Estimated by a model fitted to DFT

Q: What does surrogate HSE06 give for a Lu_Hf substitution beside an In_Hf substitution in polar orthorhombic HfO2 in Pca21?
A: The binding energy of the 0 complex is 0.79 eV.